{"formula": "tetragonal Mn₂Fe₂₀Pt₃O₃₀", "sg": "I4₁md, No. 109", "xc": "ML-DFT (r2SCAN)", "remark": "without LO-TO splitting", "ω_max(Γ) [1/cm]": 656}
{"formula": "Cu4Hf7S16", "sg": "R-3m", "xc": "ML-B3LYP", "predicted band gap [eV]": 1.33}